Surrogate-model predictions

Within ML-HSE06, a complex of a single N interstitial and F on the O sublattice at nearest-neighbour separation in HfZrO4 in Pc (an ordered alloy) is found to have a defect-pair binding energy for F_O(+1) + N_i(-1) → F_O–N_i(0) of 0.48 eV.

The Zr_C-V_C pair in 4H-SiC was studied in ML-predicted HSE06, where its binding energy with the Fermi level at the conduction band's bottom equals 2.55 eV.

A nearest-neighbor pair of a Ni_i interstitial and substitutional Sn on the Ge sublattice in germanium was studied in surrogate HSE06, where its binding energy (positive if they attract) (Fermi level at the valence band's top) equals -0.03 eV.

The C interstitial in charge state -2 in Si2N2O in Cmc21 (orthorhombic) was studied in ML-r2SCAN, where its activation energy for migration equals 1.94 eV.